Formula  Symmetry  Theory  Estimated band gap Eg [eV]
Ta4NiAl  I422  ML-r2SCAN  0.00
Zr3Cu2Ir6Pd4  R3m  ML-r2SCAN  0.00
Nb5Si3B  P63/mcm, No. 193  ML-r2SCAN  0.00
BaCuSi2P3  P21/m, No. 11  ML-r2SCAN  0.67